Ti₄S₄C₃ (R3̄m)
functional: ML-r2SCAN meta-GGA
net magnetic moment μ: 0.000 μ_B/atom

SmAg(CN₂)₂ (Pbcn)
functional: ML-r2SCAN meta-GGA
remark: 4f moments left out
net magnetic moment μ: 0.000 μ_B/atom

NiMn5S8 (F-43m)
functional: ML-r²SCAN+D4
net magnetic moment μ: 0.998 μ_B/atom

RaMnTeO₆ (P312)
functional: ML-r2SCAN meta-GGA
net magnetic moment μ: 0.000 μ_B/atom

Ca₂AuBO₅ (Ima2)
functional: ML-r²SCAN+U
net magnetic moment μ: 0.000 μ_B/atom

ordered Mg₀.₅Zn₃.₅SiNi₂ (R3)
functional: ML-r2SCAN meta-GGA
net magnetic moment μ: 0.000 μ_B/atom

Sr₃NdO₄ (Pm3̄m)
functional: ML-r2SCAN meta-GGA
remark: 4f moments left out
net magnetic moment μ: 0.000 μ_B/atom

CoPd6Ga5 (Immm)
functional: ML-r2SCAN meta-GGA
net magnetic moment μ: 0.001 μ_B/atom

Hf₂S₅ (Pmma)
functional: ML-r²SCANh
net magnetic moment μ: 0.000 μ_B/atom

KOs16Si14Ge2 (Pmn21)
functional: ML-r2SCAN meta-GGA
net magnetic moment μ: 0.000 μ_B/atom

BOI (P4/nmm)
functional: ML-rev-vdW-DF2
net magnetic moment μ: 0.000 μ_B/atom

CaNb₂Ni₆Sb₂O₁₉ (P2₁/m)
functional: ML-r²SCAN+U
net magnetic moment μ: 0.102 μ_B/atom